Estimates for ideal, clean interfaces

{"compound": "film of cubic Ag(110) on W(100) (Im3̄m)", "method": "ML-r²SCAN+rVV10", "work of separation [J/m²]": 3.1}